compound; space group; system; theory; E_form [eV]
K3SmSb2; P-3m1; neutral Sb vacancy, Sb-rich; ML-DFT-r2SCAN; 3.40
cubic Y6Cu2N; Fm-3m, no. 225; neutral vacancy on the N sublattice, nitrogen-rich environment; ML-DFT-r2SCAN; 4.06
monoclinic Cs3Nd2TlTe2Se4; Pm, no. 6; neutral vacancy on the Te sublattice, tellurium-rich environment; ML-r2SCAN+rVV10; 1.23
AgHg2InS4; Cmmm; neutral Ag vacancy, Ag-rich; ML-r2SCAN+rVV10; 0.65
GaMgMo6Au8; P-1; neutral Au vacancy, Au-rich; ML-r2SCAN+rVV10; 0.96
tetragonal Sn5Te2S8; I-4, no. 82; neutral vacancy on the Sn sublattice, tin-rich environment; ML-DFT-r2SCAN; 1.80
orthorhombic RaHfO3; Pnma, no. 62; neutral vacancy on the Hf sublattice, hafnium-rich environment; ML-DFT-r2SCAN; 16.22
MnCr14Ni7Ge7O45; C2/c; neutral O vacancy, O-rich; ML-DFT-r2SCAN; 4.24
monoclinic Ag2ZrCaSi4O12; C2, no. 5; neutral vacancy on the O sublattice, oxygen-rich environment; ML-DFT-HSE06; 4.79
orthorhombic Hf3GeN; Cmcm, no. 63; neutral vacancy on the N sublattice, nitrogen-rich environment; ML-DFT-r2SCAN; 4.32
GaSc2P3; Cc; neutral Ga vacancy, Ga-rich; ML-DFT-r2SCAN; 3.47
orthorhombic ZnTiN2; Pnma, no. 62; neutral vacancy on the N sublattice, nitrogen-rich environment; ML-DFT-r2SCAN; 2.05
Y4Ru3Pd; P4/mmm; neutral Ru vacancy, Ru-rich; ML-DFT-r2SCAN; 0.57
trigonal Ba3CdPu2O9; P-3m1, no. 164; neutral vacancy on the Cd sublattice, cadmium-rich environment; ML-DFT-r2SCAN; 3.60
monoclinic YOCl; P2_1/c, no. 14; neutral vacancy on the Cl sublattice, chlorine-rich environment; ML-DFT-r2SCAN; 5.37
Zr2In8GeRh11; Immm; neutral Ge vacancy, Ge-rich; ML-DFT-r2SCAN; 1.25